Estimates, from a fitted model

For each compound: ML-estimated lattice constant c [Å]; ML-estimated thermal conductivity λ [W/(m K)]; ML-estimated formation enthalpy [eV/atom]
NdSb2Rh2 (I4/mmm, #139) | 10.8, 13.5, -0.89
FeBiMoO6 (P312, #149) | 6.8, 2.13, -1.71
Cs2Sn(AsS3)2 (P-3) | 8.9, 0.78, -0.72
LaSeGe (P-62m, #189) | 9.6, 4.32, -1.50
Fe2.99Pt0.01S (I-4, #82) | 4.67, 2.97, -0.20
KSe2Pd2 (I4/mmm, #139) | 11.4, 4.94, -0.64
SmLi2Si2 (I4/mmm) | 10.1, 22.2, -0.56
Sr2Cr3(SbO)2 (I4/mmm, #139) | 19.8, 2.39, -1.39